Output of a DFT surrogate for known or invented materials

ML-r2SCAN meta-GGA predicts that RhCaBa₃O₆ (space group R3̄c) has a Poisson coefficient of 0.291.